Estimated by a model fitted to DFT

{"compound": "I-43m Pd16S7(110) on Im-3m Fe(110)", "method": "ML-predicted r²SCAN+rVV10", "work of separation [J/m²]": 3.4}